Surrogate-model predictions

At the ML-hybrid DFT (HSE06) level, a carbon–tantalum defect pair (C_O–Ta_Al) in α-Al2O3 [R-3c, no. 167] shows an E_b (> 0 is attractive) for (C_O-Ta_Al)^•••••••• formed from C_O^•••••• + Ta_Al^•• of -3.5 eV.

According to surrogate hybrid DFT (HSE06), an iron–indium defect pair (Fe_Ge–In_Ge) in Ge has an E_b (> 0 is attractive) for Fermi energy at the valence band edge of 0.2 eV.